Estimates, from a fitted model

ML-estimated bulk modulus B [gigapascals]:
KZnVO₄ (potassium zinc vanadium oxide) 37
CsInRu₂O₆ (cesium indium ruthenium oxide) 90
Zr3P 130
La-Y-Hf-V compound LaYHf₃V₆ 90
GdMn₀.₃₄Ga₀.₆₆O₃ (gadolinium manganese gallium oxide) 180
La-Ta compound LaTa₅ 120
ZrB4 230
Yb-Mo compound Yb₅Mo₃ 59